Machine-learned estimates follow: all values approximate what the named method would give, and none is a calculation or measurement. Some random noise has been added.

The value we adopt for the ML-estimated r2SCAN+rVV10 relaxed interfacial work of separation of the TiN(001)/PtSi(011) (MnP structure) junction incorporating 0.50 ML of Ti (remark: this method has passed no lab check, and failed one on pairs that react) is about 3.7 J/m2.
For the work of separation (relaxed, with the impurity staying on whichever surface gives the lower energy) of the Y(0001)/rock salt-type HfC(001) interface after the addition of Si at a dose of 5.6e14 cm^-2 (remark: this method has passed no lab check, and failed one on pairs that react), ML-estimated r2SCAN+rVV10 yields 2.1 J/m2.
Based on ML-estimated r2SCAN, the relaxed interfacial work of separation for a film of CuPd(110) on rock salt-type VN(001) with 1.3e15 O atoms per square centimetre at the interface (remark: not checked against measurements) is estimated at 0.4 J/m2.
Result for Si-ended FeSi-type CoSi(111) coated with W(110), with C at 0.86 monolayer coverage at the boundary (remark: this method has passed no lab check, and failed one on pairs that react), ML-estimated r2SCAN+rVV10 level, work of separation (relaxed separated slabs minus the joined interface, per unit area, with the impurity on its preferred side): 3.3 J/m².
Note that the ML-estimated r2SCAN+rVV10 film-substrate work of separation (including relaxation, with the impurity remaining on the surface where it is more stable) for rock salt-type NaF(001) covered first with Mg at a dose of 6.4e14 cm^-2 and then with Cr(110) (remark: this method failed a lab check: a work of adhesion's change between two substrates) is 0.7 J/m2.
For a system consisting of an interface holding 1.2e15 atoms/cm² of F between Pd(111) and delafossite-type PtCoO2(01-12) (remark: this method has passed no lab check, and failed one on pairs that react), the ML-estimated r2SCAN+rVV10 relaxed separation energy per unit area is 2.45 J/m2.
Turning to the interface between Pt3Sn(111) and AlF3(01-12) (rhombohedral trifluoride structure) containing C at an areal density of 7.6 nm^-2 (remark: not checked against measurements), the ML-estimated r2SCAN relaxed adhesion energy (work per area to split the interface, minimized over which surface keeps the impurity) amounts to 0.44 J/m2.
If ML-estimated r2SCAN is used for Bi(0001) bonded to calcium hexaboride-type LaB6(111) with Cl at 10.1 atoms per nm² in between (remark: not checked against measurements), the resulting impurity-modified work of separation is about 0.1 J/m².
Entry for the RuAl(110)-on-YOF(0001) (rhombohedral oxyfluoride structure) interface carrying 3.0 atoms of B per square nanometre (remark: not checked against measurements): ML-estimated r2SCAN relaxed separation work = 0.5 J/m².
